Estimates for ideal, clean interfaces

{"compound": "hexagonal Zr5Si3 (10-11)/cubic cobalt disilicide (111) junction", "method": "ML-estimated r2SCAN+rVV10", "work of interfacial separation [J/m2]": 3.29}
{"compound": "Fdd2 Y3Ge5(001) on I-42m Cu2ZnGeSe4(001)", "method": "ML-estimated r2SCAN+rVV10", "remark": "this method failed a lab check: work of separation", "work of interfacial separation [J/m2]": 1.09}
{"compound": "cubic indium arsenide (111)A/cubic boron nitride (111)A junction", "method": "ML-estimated r2SCAN+rVV10", "work of interfacial separation [J/m2]": 1.68}
{"compound": "Sr(111) on TiO2-ended BaTiO3(001) (cubic perovskite structure)", "method": "ML-estimated r2SCAN+rVV10", "remark": "this method failed a lab check: a work of adhesion's change between two substrates", "work of separation (WoS) [J/m2]": 2.35}
{"compound": "cubic thorium dioxide (111)/trigonal magnesium bromide (0001) junction", "method": "ML-estimated r2SCAN+rVV10", "work of interfacial separation [J/m2]": 0.33}
{"compound": "titanium monosilicide (210) (FeB structure)–cerium (111) interface", "method": "ML-estimated r2SCAN+rVV10", "remark": "this method has passed no lab check, and failed one on pairs that react", "work of separation (WoS) [J/m2]": 2.54}
{"compound": "tetragonal calcium tungstate (101)/orthorhombic TcP3 (100) junction", "method": "ML-estimated r2SCAN+rVV10", "work of interfacial separation [J/m2]": 0.43}
{"compound": "cubic thorium monoselenide (100)/orthorhombic nickel diantimonide (101) junction", "method": "ML-estimated r2SCAN+rVV10", "work of interfacial separation [J/m2]": 1.45}
{"compound": "hexagonal Mn5Ge3 (10-10)/tetragonal AlInP2 (112) [zincblende (110)] junction", "method": "ML-estimated r2SCAN+rVV10", "remark": "this method failed a lab check: work of separation", "work of interfacial separation [J/m2]": 1.34}
{"compound": "Pm-3m YPt3(111) on Fm-3m SrCl2(111)", "method": "ML-estimated r2SCAN+rVV10", "remark": "this method failed a lab check: work of separation", "work of interfacial separation [J/m2]": 0.52}
{"compound": "tetragonal Na2HgO2 (110)/cubic zinc selenide (110) junction", "method": "ML-estimated r2SCAN+rVV10", "work of interfacial separation [J/m2]": 0.48}
{"compound": "orthorhombic praseodymium scandate (001)/hexagonal molybdenum diselenide (0001) junction", "method": "ML-estimated r2SCAN+rVV10", "work of interfacial separation [J/m2]": 0.56}
{"compound": "trigonal platinum disulfide (0001)/rhombohedral KTbS2 (10-11) junction", "method": "ML-estimated r2SCAN+rVV10", "work of interfacial separation [J/m2]": 0.24}
{"compound": "hexagonal Mo2GaC (0001)/tetragonal bismuth oxyfluoride (001) junction", "method": "ML-estimated r2SCAN+rVV10", "remark": "this method failed a lab check: work of separation", "work of interfacial separation [J/m2]": 1.27}
{"compound": "hexagonal LaZn5 (10-10)/orthorhombic YGe3 (001) junction", "method": "ML-estimated r2SCAN+rVV10", "work of interfacial separation [J/m2]": 2.33}
{"compound": "hexagonal yttrium disilicide (10-11)/hexagonal ytterbium disilicide (10-11) junction", "method": "ML-estimated r2SCAN+rVV10", "work of interfacial separation [J/m2]": 1.71}
{"compound": "cubic copper (111)/tetragonal NbGa3 (101) junction", "method": "ML-estimated r2SCAN+rVV10", "work of interfacial separation [J/m2]": 3}
{"compound": "monoclinic HZO (10-2) [ferroelectric hafnia (210)]/orthorhombic dicalcium silicate (010) junction", "method": "ML-estimated r2SCAN+rVV10", "work of interfacial separation [J/m2]": 2.47}
{"compound": "cubic aluminum (110)/tetragonal strontium hydride chloride (001) junction", "method": "ML-estimated r2SCAN+rVV10", "remark": "this method failed a lab check: work of separation", "work of interfacial separation [J/m2]": 0.26}
{"compound": "cubic iron (110)/hexagonal LaGa2 (10-11) junction", "method": "ML-estimated r2SCAN+rVV10", "work of interfacial separation [J/m2]": 2.84}
{"compound": "cubic LaZn (111)/trigonal Ti3O (10-10) junction", "method": "ML-estimated r2SCAN+rVV10", "work of interfacial separation [J/m2]": 2.72}
{"compound": "cubic LiZn (100)/hexagonal gallium(II) sulfide (0001) junction", "method": "ML-estimated r2SCAN+rVV10", "remark": "this method failed a lab check: work of separation", "work of interfacial separation [J/m2]": 0.53}
{"compound": "cubic LiZn (100)/tetragonal indium (110) junction", "method": "ML-estimated r2SCAN+rVV10", "work of interfacial separation [J/m2]": 1.51}
{"compound": "orthorhombic scandium monosilicide (111)/tetragonal TaMoN (001) junction", "method": "ML-estimated r2SCAN+rVV10", "work of interfacial separation [J/m2]": 1.51}
{"compound": "orthorhombic dicalcium silicide (100)/rhombohedral magnesium titanate (0001) junction", "method": "ML-estimated r2SCAN+rVV10", "work of interfacial separation [J/m2]": 1.83}
{"compound": "TaN-terminated tantalum nitride (11−21) (ε-TaN structure)–AgMg (110) interface", "method": "ML-estimated r2SCAN+rVV10", "remark": "this method has passed no lab check, and failed one on pairs that react", "work of separation (WoS) [J/m2]": 2.16}
{"compound": "trigonal nickel ditelluride (0001)/trigonal AgScSe2 (0001) junction", "method": "ML-estimated r2SCAN+rVV10", "remark": "this method failed a lab check: work of separation", "work of interfacial separation [J/m2]": 0.84}
{"compound": "trigonal lanthanum oxysulfide (01-11)/orthorhombic PdP2O6 (210) junction", "method": "ML-estimated r2SCAN+rVV10", "work of interfacial separation [J/m2]": 1.7}
{"compound": "Im-3m Mo(100) on P-6m2 WN(10-12)", "method": "ML-estimated r2SCAN+rVV10", "work of interfacial separation [J/m2]": 4.9}
{"compound": "Ima2 Ca2Ga2O5(010) on Pm-3m CsPbBr3(110)", "method": "ML-estimated r2SCAN+rVV10", "work of interfacial separation [J/m2]": 0.77}
{"compound": "cubic sodium chloride (110)/monoclinic PbTi3O7 (100) junction", "method": "ML-estimated r2SCAN+rVV10", "work of interfacial separation [J/m2]": 0.71}
{"compound": "rhombohedral arsenic (0001)/tetragonal platinum manganese (110) junction", "method": "ML-estimated r2SCAN+rVV10", "work of interfacial separation [J/m2]": 1.64}